Estimates for ideal, clean interfaces

* Cmcm HfGe2(010) on Fm-3m PtIn2(110): estimated r2SCAN+rVV10 work of separation 2.09 J/m²